Properties predicted by machine learning (not first-principles results)

tetragonal CuInS₂(101) with a hexagonal AlN(11-20) overlayer was studied in ML-r2SCAN+rVV10 with HSE06 band edges, where its Ev(AlN) - Ev(CuInS₂) equals -1.65 eV.